ML estimates for possibly hypothetical materials.

* dicalcium germanide (Ca$_2$Ge) (space group Fm-3m, No. 225), (110)-oriented surface: ML-r2SCAN+rVV10 γ$_{surf}$ 0.81 J/m²
* MgZn$_2$Te$_3$ (101) (space group Cc, No. 9): ML-r2SCAN+rVV10 γ$_{surf}$ 0.45 J/m²